# Learned estimates of DFT results

| crystal | symmetry | method | remark | result |
|---|---|---|---|---|
| Fe3Ge | Pmmn, No. 59 | ML-r²SCAN | - | figure of merit ρ0λ 11.3 ×10⁻¹⁶ Ω m² |
| Zn6LaBa2 | P6/mmm, No. 191 | ML-r²SCAN | - | figure of merit ρ0λ 15.3 ×10⁻¹⁶ Ω m² |
| Y4GaPS2 | P4/n | ML-r²SCAN | - | real part of the dielectric constant at a wavelength of 633 nm 2.1 |
| Nd3AsTe3 | I4132 | ML-HSE | 4f levels left out | predicted smallest valence-to-conduction band separation at the same k-point 0.61 eV |